# Machine-learning estimates for materials that may not exist (not calculations)

## Cu3Ni3As8W2 (P-3m1)
ML-r2SCAN meta-GGA results
elastic stiffness constant C12: 104 GPa

## In3ZrCo4 (R-3m)
ML-r2SCAN meta-GGA results
elastic stiffness constant C12: 78 GPa

## CuNi4Y2Ge3 (P-4m2)
ML-r2SCAN meta-GGA results
elastic stiffness constant C12: 77 GPa

## DyPdSn (P63mc)
ML-r2SCAN meta-GGA results
elastic stiffness constant C12: 82 GPa